| compound | space group | system | functional | heat of solution from its element [eV] |
|---|---|---|---|---|
| zirconium | #194 | single silicon impurity atom | ML-DFT (r2SCAN) | -0.98 |